Predictions of a model fitted to DFT for possibly hypothetical materials (not first-principles results):

| crystal | space group | system | functional | formation energy [eV] |
|---|---|---|---|---|
| CaGa2Al | Pnma | neutral Ca vacancy, Ca-rich | ML-r2SCAN | 2.49 |
| Ta3DyS6 | P6_322 | neutral dysprosium-site vacancy, Dy-rich conditions | ML-r2SCAN | 5.47 |
| Ti3AlZr4 | P6_3/mmc | neutral aluminum-site vacancy, Al-rich conditions | ML-r2SCAN | 3.06 |
| nickel antimony sulfide (NiSbS) | P2_13 | neutral sulfur-site vacancy, S-rich conditions | ML-r2SCAN | 1.90 |
| Cr5SeS5 | C2/m | neutral S vacancy, S-rich | ML-r2SCAN | 2.83 |
| LaCoC2 | Amm2 | neutral La vacancy, La-rich | ML-r2SCAN | 4.28 |
| GaSrTeO6 | P-31c | neutral oxygen-site vacancy, O-rich conditions | ML-r2SCAN | -0.09 |
| Sn4Si | P3 | neutral tin-site vacancy, Sn-rich conditions | ML-r2SCAN | 1.59 |
| ScRhPdAu | Pmmm | neutral Au vacancy, Au-rich | ML-r2SCAN | 2.00 |
| Be16P2C5N2 | P2_1 | neutral phosphorus-site vacancy, P-rich conditions | ML-r2SCAN | 4.28 |
| InNaP | C2/m | neutral phosphorus-site vacancy, P-rich conditions | ML-r2SCAN | 2.10 |
| Y4RaO7 | Pmn2_1 | neutral yttrium-site vacancy, Y-rich conditions | ML-r2SCAN | 12.34 |
| Mg3NiO9P2 | P2_1/c | neutral oxygen-site vacancy, O-rich conditions | ML-r2SCAN+U | 5.22 |
| Sn2La6PSe3 | C2/m | neutral phosphorus-site vacancy, P-rich conditions | ML-r2SCAN+rVV10 | 4.48 |
| Zr5Lu8O22 | Amm2 | neutral oxygen-site vacancy, O-rich conditions | ML-r2SCAN | 6.27 |
| PdSm2O4 | P2_1/c | neutral oxygen-site vacancy, O-rich conditions | ML-r2SCAN | 3.13 |
| Bi4Ni3Fe9Y9La3 | I-4m2 | neutral yttrium-site vacancy, Y-rich conditions | ML-r2SCAN+rVV10 | 1.91 |
| Ce2As21Os7 | C2/m | neutral cerium-site vacancy, Ce-rich conditions | ML-r2SCAN | 5.29 |
| Mg5ZrN6 | C2/m | neutral N vacancy, N-rich | ML-r2SCAN | -0.33 |
| Fe3O5 | C2/c | neutral oxygen-site vacancy, O-rich conditions | ML-r2SCAN | 2.07 |
| Zn2CoSi | P6_3/mmc | neutral cobalt-site vacancy, Co-rich conditions | ML-r2SCAN | 1.36 |
| V3Zr2Si | P6_3/mmc | neutral vanadium-site vacancy, V-rich conditions | ML-r2SCAN | 2.06 |
| LiLaHfSnS6 | C2 | neutral S vacancy, S-rich | ML-r2SCAN+rVV10 | 1.64 |
| W2Sc2N5 | C2/m | neutral nitrogen-site vacancy, N-rich conditions | ML-r2SCAN | 2.09 |